A fitted model's guesses for real and hypothetical materials

ML-r²SCAN+U gives CePu<sub>4</sub>O<sub>10</sub> [I4/mmm, tetragonal] a predicted energy band gap of 1.13 eV.